Neural-network predictions for materials that may not exist:

Cd0.125Zn0.875Se–Hg0.0625Zn0.9375S0.5625Te0.4375 heterointerface (substrate: In0.0625Al0.9375P(001))
functional: ML-HSE06 with spin–orbit coupling
remark: this method failed a lab check
hole barrier from the first layer into the second: -0.5 eV

monoclinic SrGa2SiO6 (C2/c), 300 K
functional: ML-r²SCAN
isotopically pure lattice thermal conductivity: 2.4 W/(m K)

Sr3La12SnIr3 (P4/mmm)
functional: ML-HSE
estimated band gap: 0.0 eV

Mg3Au on amorphous HfO2
functional: ML-r²SCAN
remark: a learned potential made the glass
unrelaxed work of separation: 2.0 J/m²